Estimates for ideal, clean interfaces

Crystal	Functional	Remark	Work per unit area to separate the interface into two free surfaces [J m-2]
P42/mnm Bi2MgO6(100) on F-43m InSb(110)	ML-r²SCAN+rVV10	-	2.13
NaCl(100) with a Co2FeAl(100) overlayer	ML-r²SCAN+rVV10	this method failed a lab check: work of separation	0.53
P63mc CdSe(10-10) on I4/mmm Ba2ZnN2(101)	ML-r²SCAN+rVV10	-	1.15
K2PtCl6(110) with a Cu(111) overlayer	ML-r²SCAN+rVV10	this method failed a lab check: work of separation	0.55
I4/mmm TiGa3(001) on P4/nmm Ta2Se(001)	ML-r²SCAN+rVV10	-	1.04
SiC2N4(100) with a HfRu(100) overlayer	ML-r²SCAN+rVV10	this method failed a lab check: work of separation	2.59
KYS2(10-14) with a MoSe2(0001) overlayer	ML-r²SCAN+rVV10	-	0.32
Pm-3m RuAl(111) on Fm-3m Cs2PtCl6(111)	ML-r²SCAN+rVV10	this method failed a lab check: work of separation	1.13
Si2N2O(010) with a cubic C(111) overlayer	ML-r²SCAN+rVV10	-	3.5
MgCN2(01-12) with a Hf2Ge(101) overlayer	ML-r²SCAN+rVV10	this method failed a lab check: work of separation	1.07
P6/mmm SrPd5(11-21) on Pm-3m LuMg(111)	ML-r²SCAN+rVV10	-	3.88
tetragonal ZrO2(100) with a Ca2ZnN2(001) overlayer	ML-r²SCAN+rVV10	-	2.06